Estimates for ideal, clean interfaces

{"compound": "fcc Pb(111)/cubic SrMg(110) stack", "method": "ML-predicted r²SCAN+rVV10", "work of separation [J/m²]": 1.2}
{"compound": "hexagonal WC(11-20)/hexagonal AuSn(0001) stack", "method": "ML-predicted r²SCAN+rVV10", "work of separation [J/m²]": 2.8}
{"compound": "Fddd RuAl2(111) on Pn-3m SiC2N4(111)", "method": "ML-predicted r²SCAN+rVV10", "work of separation [J/m²]": 1.3}
{"compound": "cubic YB6(111)/antifluorite Na2Te(111) stack", "method": "ML-predicted r²SCAN+rVV10", "remark": "this method failed a lab check: work of separation", "work of separation [J/m²]": 0.4}
{"compound": "I4/mmm Pt2Si(100) on Fd-3m ZrW2(100)", "method": "ML-predicted r²SCAN+rVV10", "work of separation [J/m²]": 4.6}
{"compound": "C2/m Ti8Se3(20-1) on P-3m1 Ni2In3(01-11)", "method": "ML-predicted r²SCAN+rVV10", "work of separation [J/m²]": 3.3}
{"compound": "Fd-3m Ti2C(111) on I41/amd NbBO4(100)", "method": "ML-predicted r²SCAN+rVV10", "remark": "this method failed a lab check: work of separation", "work of separation [J/m²]": 4}
{"compound": "P42/mnm CrO2(100) on P42/m PdS(001)", "method": "ML-predicted r²SCAN+rVV10", "remark": "this method failed a lab check: work of separation", "work of separation [J/m²]": 0.9}
{"compound": "cubic TiW(110) [bcc (110)]/orthorhombic LaRh(111) stack", "method": "ML-predicted r²SCAN+rVV10", "work of separation [J/m²]": 3.1}
{"compound": "P63/mmc Ti3Al(0001) on Pm-3m KMgH3(110)", "method": "ML-predicted r²SCAN+rVV10", "remark": "this method failed a lab check: work of separation", "work of separation [J/m²]": 2}
{"compound": "cubic YSe(100)/orthorhombic BiTi8O7(010) stack", "method": "ML-predicted r²SCAN+rVV10", "work of separation [J/m²]": 1.5}
{"compound": "rhombohedral LiPb(10-11)/tetragonal Hf3Ge2(100) stack", "method": "ML-predicted r²SCAN+rVV10", "work of separation [J/m²]": 2.2}
{"compound": "monoclinic HfZrO4(001) [ferroelectric hafnia (100)]/cubic BN(100) stack", "method": "ML-predicted r²SCAN+rVV10", "work of separation [J/m²]": 5.1}
{"compound": "P63/mmc Tc(0001) on C2/m Ca3V2O8(100)", "method": "ML-predicted r²SCAN+rVV10", "remark": "this method failed a lab check: work of separation", "work of separation [J/m²]": 1.2}
{"compound": "cubic YbHg(100)/hexagonal YCuO2(10-10) stack", "method": "ML-predicted r²SCAN+rVV10", "remark": "this method failed a lab check: work of separation", "work of separation [J/m²]": 1.7}
{"compound": "MoSi2-type TaNi2(112)/cubic KZnF3(100) stack", "method": "ML-predicted r²SCAN+rVV10", "remark": "this method failed a lab check: work of separation", "work of separation [J/m²]": 2.2}